Within ML-RPBE, the (011) surface of nickel monoaluminide (NiAl) (Pnma) is found to have a sulfur adsorption energy calculated with the RPBE functional of -1.34 eV.

Within an ML model of the study of adsorption in HSE06 (starting from r2SCAN's structures), the (010) surface of Ti3SiN (Cmcm) is found to have an E_ads(O) from HSE06 of -2.80 eV.

Within an ML model of the study of adsorption in HSE06 (starting from r2SCAN's structures), a Sc8InSe4(110) slab (Fddd) is found to have an E_ads(H) from HSE06 of -1.20 eV.

Within an ML model of the study of adsorption in HSE06 (starting from r2SCAN's structures), a Cr3AgS6(11-1) slab (P2/m) is found to have an E_ads(S) from HSE06 of 0.13 eV.

an YFe2P2(001) slab (I4/mmm) was studied in ML-RPBE, where its nitrogen adsorption energy calculated with the RPBE functional equals -0.86 eV.

Within ML-RPBE, a TaAl12(10-10) slab (P6_3/m) is found to have a carbon adsorption energy calculated with the RPBE functional of 2.14 eV.

Within ML-RPBE, an AuIr5Si2(103) slab (Immm) is found to have a hydrogen adsorption energy calculated with the RPBE functional of -0.46 eV.

a HfFe2GeC(001) slab (Cmcm) was studied in ML-RPBE, where its oxygen adsorption energy calculated with the RPBE functional equals -1.19 eV.